Surrogate-model predictions

When a complex of Ta at a site normally held by Hf and one W atom in place of a host Hf atom at nearest-neighbour separation in monoclinic HfO2 [P21/c] is calculated with ML-predicted HSE06, the fixed-charge binding energy for Ta_Hf(0) + W_Hf(-1) → Ta_Hf–W_Hf(-1) is 0.17 eV.

When diffusing Mo interstitials [+1] in zinc-blende BAs is calculated with ML-estimated r2SCAN, the long-range migration barrier is 2.62 eV.

When Sc on the Hf site next to Y replacing a Hf atom in HfZrO4 [Pc] (an ordered alloy) is calculated with surrogate HSE06, the binding energy (positive if they attract) (Fermi level at the host's own trapped hole's level) is 0.91 eV.

When the 1NN complex of one Re atom in place of a host Al atom with the Ga_Al substitutional defect in wurtzite AlN is calculated with ML-predicted HSE06 (remark: shallow levels aren't counted), the thermodynamic charge transition level (+1/0) from the valence band is 3.32 eV.

When substitutional Pt on the Si site next to N on the C sublattice in 4H-SiC is calculated with ML-HSE06, the fixed-charge binding energy for N_C(+1) + Pt_Si(-3) → N_C–Pt_Si(-2) is 2.37 eV.

When Ca on Sr's site next to Ta on Ti's site in tetragonal SrTiO3 is calculated with ML-estimated HSE06, the binding energy of the pair in charge state +1 is -0.14 eV.

When a complex of a single Ga atom replacing P and the Se-on-P substitution at nearest-neighbour separation in zinc-blende InP is calculated with estimated HSE06 (remark: shallow levels aren't counted), the transition level below conduction band (0/-1) is 0.47 eV.

When sodium replacing a silicon atom next to phosphorus on the silicon site in hafnon, HfSiO4 is calculated with ML-estimated HSE06 (remark: shallow levels aren't counted), the thermodynamic +2/+1 level above the valence band is 0.84 eV.

We ran ML-HSE06 on the F_i-Mn_i complex in tetragonal rutile SnO2 and found that its pair binding energy (F_i(-1) + Mn_i(+3) → F_i–Mn_i(+2)) is 1.56 eV.

We ran ML-predicted HSE06 on carbon replacing a lanthanum atom paired with a fluorine interstitial in hexagonal La2O3 (remark: shallow levels aren't counted) and found that its -4/-6 ionization level above the VBM is 4.58 eV.

We ran ML-predicted r2SCAN on diffusing Ga interstitials in charge state +3 in LaAlO3 (rhombohedral) and found that its energy barrier for diffusion (excluding formation) is 1.01 eV.

When Ga on the Zn sublattice next to Al occupying one In site in crystalline InGaZnO4, with Ga and Zn ordered in rows is calculated with surrogate HSE06, the binding energy (positive if they attract) (between neutral defects) is 0.04 eV.